ML estimates for real and hypothetical materials (not calculations).

We ran ML-r²SCAN on the (0001) surface of Pa3Rh3Sb4 (R3m) and found that its E_vac − E_VBM is 4.26 eV.

We ran ML-r2SCAN+rVV10 on Nb0.73Ba0.12Ti0.09Lu0.06O2.215 glass (remark: a learned potential made the glass) and found that its E-modulus is 68 GPa.

We ran ML-r²SCAN on fluorite PaO2 and found that its ρ(300 K) is 39.4 uOhm cm.

When an AlGaN2(100) [wurtzite (11-20)]/cubic CdS(110) junction, coincidence cell 2 is calculated with ML-r2SCAN+rVV10 with HSE06 band edges, the band offset VBM(film) − VBM(substrate) is -0.41 eV.

When Al on Ge's site in Cu2CdGeTe2Se2 (Fmm2) is calculated with ML-r2SCAN+rVV10 with HSE06 band edges (remark: further charges may be stable), the (0/−) CTL above the VBM is 0.02 eV.

When amorphous Sn4Mg9Se80Te7 is calculated with ML-r²SCAN (remark: a learned potential made the glass), the static relative permittivity ε_r is 11.6.

We ran ML-r2SCAN+rVV10 on a BaO2(110)/BaPdS2(010) stack, coincidence cell 2 (remark: this method failed a lab check) and found that its W_sep is 0.60 J m⁻².

We ran ML-r2SCAN+rVV10 on Mg2SrBi2 (No. 36) (remark: without LO-TO splitting) and found that its highest-frequency Γ mode without LO–TO splitting is 250 1/cm.